Learned estimates of DFT results (not calculations).

an ML model of the study of a defect (r2SCAN, against HSE06's band edges) run on ordered ScGa0.5Al0.5Te3 in P2_1/m, H interstitial defect (remark: further charges may be stable) finished: defect's formation energy in mid-gap, under the growth that favours it = 1.51 eV
ML-r2SCAN+rVV10 with HSE06 band edges run on HgS in P3221, Sb on S's site (remark: further charges may be stable) finished: transition level above valence band (+1/0) = 0.84 eV
ML-DFT-r2SCAN run on MgSc6Te8 in Fm-3m finished: predicted band gap = 0.00 eV
ML-DFT-r2SCAN run on La0.4Hf0.32Ti0.28O1.8 glass (remark: a learned potential made the glass) finished: static dielectric constant = 22.8
an ML model of a dielectric-dependent hybrid + spin-orbit coupling run on β-Al0.25In0.5Ga1.25O3/β-AlIn0.25Ga0.75O3 interface, strained to β-Al0.25Ga1.75O3 (−201) (remark: this method failed a lab check) finished: hole barrier from the first layer into the second = 0.45 eV
ML-DFT-r2SCAN run on Ti0.36Ba0.29Nb0.25Zr0.1O1.835 glass (remark: a learned potential made the glass) finished: static dielectric constant = 19.6
ML-r2SCAN+rVV10 run on BN(100) (F-43m) on BaS(100) (Fm-3m), coincidence cell 2 (remark: this method failed a lab check) finished: work of separation = 0.87 J/m²
ML-r2SCAN+rVV10 run on NaAlWOxNy glass (Na:Al:W = 46:44:10, O:N = 66:34) (remark: a learned potential made the glass) finished: density = 3.40 g/cm³
ML-r2SCAN+rVV10 run on R-3m CaCN2(01-12) on Fm-3m SrF2(110) (remark: this method failed a lab check) finished: work of separation = 0.80 J/m²
ML-r2SCAN with HSE06 band edges run on YPb2 deposited on Ge(110) (remark: this method failed a lab check) finished: electron barrier = 0.52 eV
ML-DFT-r2SCAN run on a-Al2O3 with a largely disordered RuSc overlayer (remark: a learned potential made the glass; this method failed a lab check) finished: effective work function = 3.56 eV
ML-DFT-r2SCAN run on a-SiO2/a-HfO2 (oxide layer: 75% La + 25% Sc) (remark: a learned potential made the glass; this method failed a lab check; the HfO2 is largely crystalline) finished: threshold shift = -0.540 V
ML-r2SCAN+rVV10 with HSE06 band edges run on MoC(10-10) (P-6m2)/LiH(100) (Fm-3m) interface (remark: this method failed a lab check) finished: electron barrier = 3.05 eV
ML-r2SCAN with HSE06 band edges run on Sr2TaO3N in Pnma, Na on Sr's site, in the growth that favours it most (remark: further charges may be stable) finished: formation energy with Fermi level in mid gap = 0.98 eV
an ML model of the study of adsorption in HSE06 (starting from r2SCAN's structures) run on K15Ge9Sb9P8(10-2) in P2_1/c finished: adsorption energy of H by HSE06 = 0.25 eV
ML-r2SCAN+rVV10 run on RaAl2TeSe3(110) in P4/nbm, from the bulk band edges finished: ionization potential = 4.04 eV
ML-r2SCAN+rVV10 run on La5Sc3Se8 in R-3m finished: plasma frequency = 4.83 eV
ML-DFT-r2SCAN run on Rb2CdSnS4(110) in I-42m finished: ionization potential = 3.78 eV
ML-r2SCAN+rVV10 run on CsTi6SnBi3 in C2/m, neutral missing Sn atom, at the Sn-rich extreme finished: defect formation energy = 3.05 eV
ML-DFT-r2SCAN run on Nb4PtCo2(100) in Cmmm finished: work function = 4.34 eV
an ML model of a dielectric-dependent hybrid + spin-orbit coupling run on PbHf0.25Ti0.75O3/CaSnO3 interface, strained to BaSn0.5Ti0.5O3 (001) (remark: this method failed a lab check) finished: electron barrier from the first layer into the second = 0.40 eV
ML-r2SCAN with HSE06 band edges run on Li on AlN(000-1) (remark: this method failed a lab check) finished: electron barrier = 2.39 eV
ML-r2SCAN+U run on CrF4 in C2/c (remark: without LO-TO splitting) finished: top optical phonon = 778 cm⁻¹
ML-DFT-r2SCAN run on Ru with O in solid solution (600 K) finished: free energy of segregation to grain boundaries = -1.46 eV